Estimated by a model fitted to DFT

monoclinic hafnium oxide, Se_{O}–Zr_{Hf} complex | surrogate HSE06 hybrid DFT | binding energy (positive if they attract) (Se_O(0) + Zr_Hf(-1) → Se_O–Zr_Hf(-1)): 0.3 eV
4H-silicon carbide (P6₃mc, #186), S_{Si}–Zn_{C} complex | ML-predicted HSE06 hybrid DFT | binding energy (positive if they attract) (S_Si(+1) + Zn_C(-2) → S_Si–Zn_C(-1)): 2.42 eV